Output of a DFT surrogate (not first-principles results):

compound & symmetry & theory & high-frequency dielectric constant ε_∞ (r2SCAN) \\
\hline
Cd3Hg2Te3PdS3 & C222 & ML-r²SCAN & 10.6 \\